K2PdSe2 in Immm, #71, 300 K | ML-r2SCAN | phonon frequency below which 90% of the heat is carried: 105 1/cm
AlAgGe3TePb3Se7 in P1, #1, 300 K | ML-r2SCAN+rVV10 | phonon frequency below which 90% of the heat is carried: 95 1/cm